Task: estimate the ML-DFT (r2SCAN) result for SiS3H2 [#44].
Answer: r2SCAN gap without SOC 2.39 eV

Task: estimate the ML-DFT (r2SCAN) result for Ni2O2H2BrN [#99].
Answer: r2SCAN gap without SOC 1.39 eV

Task: estimate the ML-DFT (r2SCAN) result for C18H30Ag6N4O18Ge2 [#2].
Answer: r2SCAN gap without SOC 2.47 eV

Task: estimate the ML-DFT (r2SCAN) result for C5H10N2O2 [#14].
Answer: r2SCAN gap without SOC 4.86 eV

Q: What does ML-DFT (r2SCAN) give for Ce(Br3)F [P21/m]?
A: The r2SCAN gap without SOC is 0.74 eV.

Task: estimate the ML-DFT (r2SCAN) result for LaNb3O9 [Pnma].
Answer: r2SCAN gap without SOC 2.69 eV

Q: What does ML-DFT (r2SCAN) give for Ni3Zr2HfO12 [#1]?
A: The r2SCAN gap without SOC is 0.97 eV.

Q: What does ML-DFT (r2SCAN) give for Ba5GeAs2S3 [#227]?
A: The r2SCAN gap without SOC is 1.09 eV.

Task: estimate the ML-DFT (r2SCAN) result for ScAgFr2Cl6 [#146].
Answer: r2SCAN gap without SOC 3.45 eV

Q: What does ML-DFT (r2SCAN) give for CsMnSe2O6 [#62]?
A: The r2SCAN gap without SOC is 1.37 eV.

Task: estimate the ML-DFT (r2SCAN) result for TaSc15Bi16O48 [#146].
Answer: r2SCAN gap without SOC 0.92 eV

Task: estimate the ML-DFT (r2SCAN) result for Li2SO4 [#148].
Answer: r2SCAN gap without SOC 6.82 eV